Machine-learning estimates, not calculations

Formula, Theory, Remark, Interface separation energy [J/m^2]
B20 PdGa(110)/β-PbF2(110), surrogate r²SCAN+rVV10, this method failed a lab check: work of separation, 0.47
trigonal Ti3O(10-10)/tetragonal Hf3Si2(100), surrogate r²SCAN+rVV10, -, 3.4